Formula; Symmetry; Method; Result
hexagonal Ba3Sr2TiO9; P6_3/mmc, #194; ML-r²SCAN+U and HSE06; refractive index 1.90
tetragonal MnHf3F3; P4/nmm, #129; ML-r2SCAN meta-GGA; lead of parallel spins over the best other order -6 meV per magnetic atom
SrTiO3(100) on a Ge2Sb2Te5(0001) substrate; -; ML-r²SCAN+rVV10 with HSE06 band edges; conduction offset (film less substrate) 1.18 eV
tetragonal AgIn3As2Se2; P-4m2, #115; ML-HSE06+D3; volume 27.1 Å³/atom
tetragonal Ce3Ni3Sn9Ir; P-42m, #111; ML-r2SCAN meta-GGA; wavelength (dip in reflectance) 437 nm
C9H18O2Se; P21; ML-r²SCAN+rVV10 shifted to the HSE06 gap; refractive index at 589 nm 1.67
BaCaAl2F10; R-3m; ML-r2SCAN meta-GGA; distance to the next valence band 0.004 eV
MnCu12Ga3; P4/mmm; ML-r2SCAN meta-GGA; reflectance (550 nm) 63.9 %
Zn5Mo2Ir3Rh18; C2; ML-r2SCAN meta-GGA; states at the Fermi level 0.82 per eV per atom
HfSe2(0001) on a HfSiO4(100) substrate; -; ML-r²SCAN+rVV10 with HSE06 band edges; conduction offset (film less substrate) -3.14 eV
triclinic Rb2Fe2O(PO4)2; P-1, #2; ML-r²SCAN+U; electron density of states mass 23.0 m_e
cubic Rb2ThBr6; Fm-3m, #225; ML-r²SCAN+rVV10; estimated least direct gap 4.45 eV